ML estimates for materials that may not exist:

Eu2GaGeN in P21/m, no. 11 by ML-DFT (r2SCAN) => estimated energy band gap 0.0 eV
Mo3As in R3m, no. 160, (0001) slab by ML-DFT (r2SCAN) => work function φ 4.7 eV